Approximate values from a learned model for materials that may not exist

## Cs4SmYRe2N8 in P21/m, O on N's site
ML-hybrid DFT (HSE06) results
remark: further charges may be stable; 4f levels left out
(0/1+) donor level above the valence band: 2.5 eV

## Cd0.75Mg0.25Se/InAs on Zn0.125Cd0.875Se(001)
ML-HSE06+SOC results
remark: this method failed a lab check
VBM of Cd0.75Mg0.25Se relative to InAs: -1.0 eV

## C20H16Cu2S4O21V8 in P-1
ML-hybrid DFT (HSE06) results
predicted energy gap: 1.8 eV

## ScAl3C3 in P63/mmc, C vacancy (V_C), in the growth limit that most favours this defect
ML-r2SCAN with HSE06 band edges results
remark: further charges may be stable
energy of defect formation with the Fermi level at the gap centre: 0.6 eV